Properties predicted by machine learning for real and hypothetical materials

ML-HSE06+SOC run on junction between InAlAs (75% In) and HgMgS (37.5% Hg) on GaAs(001) (remark: this method failed a lab check) finished: Ec(Hg0.375Mg0.625S) - Ec(In0.75Al0.25As) = -0.2 eV
ML-HSE06+SOC run on InN/In0.3125Al0.3125Ga0.375N on GaN(10−10) (remark: this method failed a lab check) finished: Ec(In0.3125Al0.3125Ga0.375N) - Ec(InN) = 0.8 eV
ML-HSE06+SOC run on junction between Al0.3125Ga0.6875As0.5625P0.4375 and InGaP (25% In) on AlAs0.8125P0.1875(110) (remark: this method failed a lab check) finished: Ec(In0.25Ga0.75P) - Ec(Al0.3125Ga0.6875As0.5625P0.4375) = -0.1 eV
ML-HSE06+SOC run on In0.4375Al0.5625As0.25P0.75/Cd0.25Mg0.75S on InP(001) (remark: this method failed a lab check) finished: Ec(Cd0.25Mg0.75S) - Ec(In0.4375Al0.5625As0.25P0.75) = 0.1 eV